{"formula": "KTaO3/Sr0.5Pb0.5Zr0.25Sn0.75O3 heterojunction (substrate: PbSnO3(001))", "xc": "an ML model of a dielectric-dependent hybrid+SOC", "remark": "this method failed a lab check", "valence band step from Sr0.5Pb0.5Zr0.25Sn0.75O3 to KTaO3 [eV]": -0.51}
{"formula": "amorphous Si77Sr23 oxynitride with 67% N", "xc": "ML-DFT (r2SCAN)", "remark": "a learned potential made the glass", "total dielectric constant (electronic + ionic)": 9.5}
{"formula": "monoclinic Al1 Cl9 Ga2 Mn1 Zn2", "sg": "Pc", "xc": "ML-rev-vdW-DF2", "predicted energy band gap [eV]": 2.53}
{"formula": "orthorhombic Al1 Gd3 O6", "sg": "Cmc21", "xc": "ML-hybrid DFT (HSE06)", "predicted energy band gap [eV]": 5.87}
{"formula": "monoclinic Cu2 Si1 Te4 Zn1", "sg": "Pc", "xc": "ML-DFT (r2SCAN)", "εs": 12.0}
{"formula": "tetragonal Ag2 Ba1 C1 S4", "sg": "I-42m", "xc": "ML-r²SCAN+rVV10", "electron effective mass m* [m0]": 0.34}
{"formula": "ZnSnAsP", "sg": "I212121", "case": "Fe on P's site, in the growth that favours it most", "xc": "ML-r²SCAN with HSE06 band edges", "remark": "further charges may be stable", "defect formation energy at mid-gap [eV]": 1.97}
{"formula": "trigonal ordered BeSe0.5Te0.5", "sg": "P3m1", "case": "Se_i defect", "xc": "ML-r²SCAN+rVV10 with HSE06 band edges", "remark": "further charges may be stable", "(+/0) thermodynamic transition level above the valence band edge [eV]": 0.10}
{"formula": "cubic Mn", "sg": "Pm-3n", "case": "dilute Mo impurity", "xc": "ML-DFT (r2SCAN)", "enthalpy of solution from the pure element [eV]": 0.28}
{"formula": "orthorhombic Ca1 Cr1 O8 Sr1 Te1", "sg": "Pbcn", "case": "T = 300 K", "xc": "ML-DFT (r2SCAN)", "κL (isotopically pure) [W/(m K)]": 1.73}
{"formula": "Bi2O2Se(101)/MgSiAs2(110) heterojunction", "xc": "ML-r²SCAN+rVV10 with HSE06 band edges", "valence band step from MgSiAs2 to Bi2O2Se [eV]": -0.64}
{"formula": "amorphous N97B3 oxynitride with 17% N", "xc": "ML-r²SCAN+rVV10", "remark": "a learned potential made the glass", "formation energy per atom (E_form) [eV/atom]": -0.96}